Machine-learning estimates, not calculations

formula & theory & remark & ideal work of separation [J/m2] \\
\hline
F$\bar{4}$3m BAs(110)/P3$_2$21 CaIr$_2$P$_2$(10$\bar{1}$0) & ML-r²SCAN+rVV10 & - & 1.22 \\
Pnma IrGe(001)/Pm$\bar{3}$m TbMg(100) & ML-r²SCAN+rVV10 & - & 3.6 \\
I4/mcm Hf2Ge(101) on P63/mmc PtSb(10-10) & ML-r²SCAN+rVV10 & - & 2.35 \\
Fm-3m MgS(100) on F-43m InSb(110) & ML-r²SCAN+rVV10 & - & 0.23 \\
Fm$\bar{3}$m Pt(110)/P2/c GdTaO$_4$(001) & ML-r²SCAN+rVV10 & this method failed a lab check: work of separation & 1.51 \\
Im-3m Ir3Ge7(100) on Fm-3m Au(100) & ML-r²SCAN+rVV10 & - & 2.17 \\
N-ended MoN(11$\bar{2}$0) (δ-MoN structure)–Fe(110) interface & ML-r²SCAN+rVV10 & this method has passed no lab check, and failed one on pairs that react & 2.64 \\
Fm-3m Ir(110) on I4/m Nb5Te4(110) & ML-r²SCAN+rVV10 & - & 2.86 \\
Imm2 Cu$_2$SnTe$_3$(010)/I$\bar{4}$2m Cu$_2$ZnSiTe$_4$(103) & ML-r²SCAN+rVV10 & this method failed a lab check: work of separation & 0.33 \\
I4/mmm VNi$_3$(101)/Pm$\bar{3}$m CuAu$_3$(110) & ML-r²SCAN+rVV10 & - & 4.09 \\
P6$_3$/mmc Ta$_4$AlC$_3$(0001)/R$\bar{3}$c LaAlO$_3$(01$\bar{1}$2) & ML-r²SCAN+rVV10 & this method failed a lab check: work of separation & 1.63 \\
Fm$\bar{3}$m Au(111)/I4/mcm TlInSe$_2$(100) & ML-r²SCAN+rVV10 & this method failed a lab check: work of separation & 0.76 \\
R$\bar{3}$m Ti$_5$Al$_2$C$_3$(0001)/Pnma Ru$_2$Si(001) & ML-r²SCAN+rVV10 & - & 4.98 \\
Pnnm Pd$_2$B(101)/Pnma IrGe(001) & ML-r²SCAN+rVV10 & - & 2.85 \\
Pm$\bar{3}$m Ni$_3$Si(110)/I4/mmm BaO$_2$(001) & ML-r²SCAN+rVV10 & this method failed a lab check: work of separation & 2.39 \\
R$\bar{3}$m PdCoO$_2$(01$\bar{1}$5)/Fm$\bar{3}$m PaAs(100) & ML-r²SCAN+rVV10 & - & 3.44 \\